ML-r2SCAN gives TiVMn2 (P4/mmm) an electron spin polarisation at εF of -57 %.